Surrogate-model predictions

compound; symmetry; case; theory; remark; result
θ-Al2O3; -; interstitial Mn and the Lu-on-Al substitution on neighbouring sites; ML-HSE06; shallow levels aren't counted; distance of the 0/-1 level below the conduction band 0.41 eV
SiC; -; substitutional Fe on the C sublattice diffusing with a C vacancy, q = +1, 4H; ML-estimated HSE06; -; diffusion barrier 4.9 eV
rock-salt MgO; -; Ga_Mg-Mn_Mg complex; ML-estimated HSE06; shallow levels aren't counted; +1/0 level, VBM-referenced 5.21 eV
monoclinic HfO2; P21/c; S on O's site next to interstitial Cr; ML-estimated HSE06; -; binding energy (positive if they attract) (S_O(0) + Cr_i(+3) → S_O–Cr_i(+3)) 0.45 eV
wurtzite GaN; -; bromine replacing a nitrogen atom next to a Be_i interstitial; estimated HSE06; shallow levels aren't counted; energy of the +4/+2 transition above the valence band top 1.98 eV
quartz-type GeO2; -; Al on the Ge sublattice with the Cl_i defect as its nearest neighbour; ML-HSE06; -; binding energy (Fermi level at the host's own trapped hole's level) 0.38 eV
Cu2O; -; S atom at an interstitial site in the 0 charge state, cuprite; ML-r2SCAN; -; rate-limiting migration barrier 0.49 eV
InGaZnO4; P2/m; Ta at a site normally held by Zn with one F atom in an interstitial position as its nearest neighbour, an ordered alloy; ML-estimated HSE06; -; binding energy (positive if they attract) (Fermi level at the conduction band's bottom) 0.82 eV
β-Ga2O3; -; Br on O's site next to interstitial Cu; surrogate HSE06; -; fixed-charge binding energy (q = 0) 0.78 eV
rhombohedral LaAlO3; R-3c; boron on the lanthanum site next to a magnesium atom occupying an aluminum site; surrogate HSE06; shallow levels aren't counted; 0/-1 thermodynamic level below the CBM 4.54 eV
GaAs; F-43m; Si interstitial [+1], zinc-blende; ML-HSE06; -; long-range migration barrier 0.92 eV
AlN; -; Mg dopant on an Al site paired with vanadium in an interstitial position; ML-HSE06; shallow levels aren't counted; (0/-) level relative to the valence band maximum 4.8 eV
bixbyite In2O3; -; complex of a C_O substitution and Cl at an O site; estimated HSE06; shallow levels aren't counted; ε(+1/0) referenced to the valence band edge 2.56 eV
cubic CaF2; -; N on F's site next to P on F's site; estimated HSE06; -; binding energy of the +5 complex 3.43 eV
SrTiO3; -; As_O + V_O complex in charge state -1, tetragonal; ML-r2SCAN; -; kinetic barrier to long-range diffusion 2.47 eV
α-quartz SiO2; P3221; vacancy of O next to interstitial Cu; estimated HSE06; shallow levels aren't counted; +4/+3 level below the conduction band minimum 7.36 eV